Estimated by a model fitted to DFT

## orthorhombic YSi (001)/tetragonal Nb₃Si (100) interface
ML-estimated r²SCAN+rVV10 results
work of separation: 2.9 J/m²

## orthorhombic LaRh (010)/palmierite-type Sr₃V₂O₈ (0001) interface
ML-estimated r²SCAN+rVV10 results
remark: this method failed a lab check: work of separation
work of separation: 0.99 J/m²

## P63/mmc Ti3AlC2(0001) on Fddd TiGe2(111)
ML-estimated r²SCAN+rVV10 results
work of separation: 3.67 J/m²

## D03 Fe₃Si (110)/B2 TbMg (110) interface
ML-estimated r²SCAN+rVV10 results
work of separation: 2.75 J/m²